* Sc3SiCN3 in P-1: ML-r²SCAN electronic permittivity 9.2
* TaTi₂FeO₈ in Cmmm, orthorhombic: ML-PBEsol+U, on the structure from r2SCAN+U electronic permittivity 7.32
* ordered Mg₀.₂₅Cd₀.₇₅Te in P-4m2, tetragonal: ML-r²SCAN electronic permittivity by r2SCAN 6.61
* W₂VRb₃Se₃S₅ in P4₁, tetragonal: ML-r²SCAN electronic permittivity by r2SCAN 5.23
* BaSrCoNiF8 in I41/a: ML-HSE electronic permittivity 2.32
* B15H22C15N6 in P-1: ML-r2SCAN and r2SCAN+rVV10 electronic permittivity 3.75
* RuBi₂Sr₂Se₃O₆ in Amm2, orthorhombic: ML-r²SCAN electronic permittivity by r2SCAN 7.92
* SiAs₂Se₅ in P2₁/m, monoclinic: ML-HSE electronic permittivity 7.28